Predictions of a model fitted to DFT (not calculations).

monoclinic Ga1 Lu1 O6 Si1 Sr1 [P2$_1$/c, monoclinic] / ML-r²SCAN+D4 (remark: without LO-TO splitting) / highest phonon wavenumber at q = 0 (without LO–TO splitting): 994 cm-1
TlPbPS4 [Pnma] / ML-r²SCAN+rVV10 (remark: without LO-TO splitting) / highest phonon wavenumber at q = 0 (without LO–TO splitting): 560 cm-1
monoclinic S2 Si2 Te1 [Cc, monoclinic] / ML-r²SCAN+rVV10 (remark: without LO-TO splitting) / highest phonon wavenumber at q = 0 (without LO–TO splitting): 630 cm-1
monoclinic monocalcium aluminate [P2$_1$, monoclinic] / ML-r²SCAN+rVV10 (remark: without LO-TO splitting) / highest phonon wavenumber at q = 0 (without LO–TO splitting): 912 cm-1
orthorhombic Ba1 Cl1 O2 Sb1 [Cmcm, orthorhombic] / ML-B3LYP (remark: without LO-TO splitting) / highest phonon wavenumber at q = 0 (without LO–TO splitting): 612 cm-1
BaMg5As4 [R32] / ML-r2SCAN (remark: without LO-TO splitting) / highest phonon wavenumber at q = 0 (without LO–TO splitting): 297 cm-1
rhombohedral Al3 H6 O14 Se2 Tl1 [R-3m, rhombohedral] / ML-r²SCAN+U (remark: without LO-TO splitting) / highest phonon wavenumber at q = 0 (without LO–TO splitting): 3641 cm-1
monoclinic Hg3 Mo2 O9 [P2$_1$/m, monoclinic] / ML-HSE06 (remark: without LO-TO splitting) / highest phonon wavenumber at q = 0 (without LO–TO splitting): 981 cm-1
rhombohedral Ag2 Ga7 [R3m, rhombohedral] / ML-r2SCAN (remark: without LO-TO splitting) / highest phonon wavenumber at q = 0 (without LO–TO splitting): 220 cm-1
AlSF [P42/mmc] / ML-r2SCAN (remark: without LO-TO splitting) / highest phonon wavenumber at q = 0 (without LO–TO splitting): 604 cm-1
monoclinic Cs1 Lu1 O5 Sr1 Zr1 [Pm, monoclinic] / ML-r2SCAN (remark: without LO-TO splitting) / highest phonon wavenumber at q = 0 (without LO–TO splitting): 709 cm-1
hexagonal Cu1 O5 Sc3 [P-6m2, hexagonal] / ML-r2SCAN (remark: without LO-TO splitting) / highest phonon wavenumber at q = 0 (without LO–TO splitting): 722 cm-1
tetragonal Al3 C4 Cr2 Pr9 [I4$_1$/amd, tetragonal] / ML-r2SCAN (remark: without LO-TO splitting) / highest phonon wavenumber at q = 0 (without LO–TO splitting): 615 cm-1
tetragonal Cd1 Se2 Zn1 [P-4m2, tetragonal] / ML-r²SCAN+rVV10 (remark: without LO-TO splitting) / highest phonon wavenumber at q = 0 (without LO–TO splitting): 210 cm-1
BaAg2VS4 [I222] / ML-r²SCAN+rVV10 (remark: without LO-TO splitting) / highest phonon wavenumber at q = 0 (without LO–TO splitting): 409 cm-1
monoclinic Ge2 Mn2 O5 P2 Ra2 [C2/m, monoclinic] / ML-r2SCAN (remark: without LO-TO splitting) / highest phonon wavenumber at q = 0 (without LO–TO splitting): 691 cm-1